Estimated by a model fitted to DFT

With ML-r2SCAN+rVV10, we obtain for a rhombohedral CuFeO$_2$(01-12)/cubic InAs(100) junction a work of separation of 0.91 J/m².
With ML-r2SCAN+rVV10, we obtain for Fd-3m LaNi2(111) on Fd-3m C(110) (remark: this method failed a lab check: work of separation) a work of separation of 3.48 J/m².
With ML-r2SCAN+rVV10, we obtain for a rhombohedral SrZrN$_2$(10-14)/tetragonal Y$_2$Ge$_2$O$_7$(001) junction a work of separation of 1.44 J/m².
Calculations on an orthorhombic Cu$_3$Al(021)/rhombohedral MoS$_2$(0001) junction with ML-r2SCAN+rVV10 (remark: this method failed a lab check: work of separation) yield a work of separation of 0.7 J/m².
With ML-r2SCAN+rVV10, we obtain for a hexagonal BeO(10-10)/orthorhombic Bi$_2$GeO$_5$(110) junction a work of separation of 1.2 J/m².
With ML-r2SCAN+rVV10, we obtain for a cubic Pt(100)/cubic ZrB$_{12}$(111) junction a work of separation of 5.06 J/m².
With ML-r2SCAN+rVV10, we obtain for an orthorhombic CsS(011)/rhombohedral MgCN$_2$(01-12) junction a work of separation of 0.26 J/m².
Calculations on a Cu(111)/BaO-terminated BaTiO$_3$(001) (cubic perovskite structure) stack with ML-r2SCAN+rVV10 (remark: this method failed a lab check: a work of adhesion's change between two substrates) yield a work of separation of 0.71 J/m².
With ML-r2SCAN+rVV10, we obtain for an orthorhombic TiB(001)/cubic OsSi(100) junction (remark: this method failed a lab check: work of separation) a work of separation of 4.63 J/m².
With ML-r2SCAN+rVV10, we obtain for a tetragonal Ni$_3$P(110)/cubic NdTe(100) junction a work of separation of 1.82 J/m².
With ML-r2SCAN+rVV10, we obtain for Na(110) on AlF3(11−20) (rhombohedral trifluoride structure) (remark: this method failed a lab check: a work of adhesion's change between two substrates) a work of separation of 0.58 J/m².
With ML-r2SCAN+rVV10, we obtain for a cubic Bi$_{12}$GeO$_{20}$(100)/cubic Bi$_{12}$SiO$_{20}$(100) junction a work of separation of 1.13 J/m².
Calculations on a cubic Ni$_3$Ge(111)/hexagonal Mg(0001) junction with ML-r2SCAN+rVV10 yield a work of separation of 2.45 J/m².
Calculations on P63/mmc Ti2GaC(0001) on Fm-3m BaO(100) with ML-r2SCAN+rVV10 (remark: this method failed a lab check: work of separation) yield a work of separation of 1.51 J/m².
With ML-r2SCAN+rVV10, we obtain for Im-3m V(110) on P-421c Pd4Se(001) a work of separation of 4.81 J/m².
Calculations on a hexagonal AuSn(10-10)/orthorhombic CaB$_2$O$_4$(001) junction with ML-r2SCAN+rVV10 (remark: this method failed a lab check: work of separation) yield a work of separation of 0.42 J/m².
With ML-r2SCAN+rVV10, we obtain for Fd-3m C(100) on Pnma CaZrO3(010) a work of separation of 3 J/m².
Calculations on a cubic ScPt(110)/TiO$_2$(101) (P4$_2$/mnm) junction with ML-r2SCAN+rVV10 (remark: this method failed a lab check: work of separation) yield a work of separation of 2.34 J/m².
Calculations on a cubic YbPd(110)/tetragonal CuAl$_2$(101) junction with ML-r2SCAN+rVV10 yield a work of separation of 2.47 J/m².
With ML-r2SCAN+rVV10, we obtain for R-3m CaCN2(11-20) on I-42d CuAlS2(101) a work of separation of 1.68 J/m².
With ML-r2SCAN+rVV10, we obtain for a hexagonal Nb$_2$AlC(0001)/monoclinic BiVO$_4$(010) junction (remark: this method failed a lab check: work of separation) a work of separation of 3.44 J/m².
With ML-r2SCAN+rVV10, we obtain for a hexagonal Lu(0001)/hexagonal Zn(0001) junction a work of separation of 2.63 J/m².
With ML-r2SCAN+rVV10, we obtain for a Pb(111)/Ta-terminated TaB$_2$(0001) (aluminium diboride structure) stack (remark: this method has passed no lab check, and failed one on pairs that react) a work of separation of 2.61 J/m².
With ML-r2SCAN+rVV10, we obtain for Cmce Ba2PdF6(100) on F-43m HfPdSn(100) a work of separation of 1.98 J/m².
With ML-r2SCAN+rVV10, we obtain for a cubic V(110)/trigonal GeO$_2$(10-11) junction (remark: this method failed a lab check: work of separation) a work of separation of 3.5 J/m².
With ML-r2SCAN+rVV10, we obtain for Ti(0001) on OsO2(101) (rutile structure) (remark: this method has passed no lab check, and failed one on pairs that react) a work of separation of 6.72 J/m².
With ML-r2SCAN+rVV10, we obtain for a cubic SrHg(110)/hexagonal Co(10-10) junction a work of separation of 2.4 J/m².
With ML-r2SCAN+rVV10, we obtain for a cubic Cr$_3$Si(110)/cubic HfMo$_2$(110) junction a work of separation of 5.51 J/m².
Calculations on a tetragonal ZrH$_2$(101)/orthorhombic NaMgF$_3$(010) junction with ML-r2SCAN+rVV10 (remark: this method failed a lab check: work of separation) yield a work of separation of 0.61 J/m².
With ML-r2SCAN+rVV10, we obtain for a tetragonal WB(112)/cubic Au(100) junction a work of separation of 2.75 J/m².
Calculations on a cubic YSe(100)/hexagonal BeO(11-20) junction with ML-r2SCAN+rVV10 (remark: this method failed a lab check: work of separation) yield a work of separation of 0.44 J/m².
Calculations on a cubic Pd(100)/rhombohedral CaUO$_4$(01-12) junction with ML-r2SCAN+rVV10 (remark: this method failed a lab check: work of separation) yield a work of separation of 1.25 J/m².